Rough figures, taken from calculations and perturbed at random

| compound | space group | case | method | result |
|---|---|---|---|---|
| monoclinic ZrO2 | No. 14 | O–O complex (O_{i}–O_{i}) | approximate HSE06 | transition level above valence band (-2/-4) 2.87 eV |
| 4H-SiC | - | H–As complex (H_{i}–As_{Si}) | approximate HSE06 | binding energy (positive if they attract) (As_Si(+1) + H_i(+1) → As_Si–H_i(+2)) -0.38 eV |
| cubic Y2O3 | No. 206 | Si–Ge complex (Si_{Y}–Ge_{Y}) | approximate HSE06 | binding energy (positive if they attract) (Fermi level at mid-gap) 0.99 eV |